Compound & Symmetry & Theory & Result \\
\hline
monoclinic Ru₂Pt₃Zn₄ & C2/m & ML-r2SCAN & rms Fermi velocity ⟨v_F²⟩^(1/2) 3.88 ×10⁵ m/s \\
Sr2AlCu4Ga3 & P-4m2 & ML-r2SCAN & Re(ε) at 633 nm -13.9 \\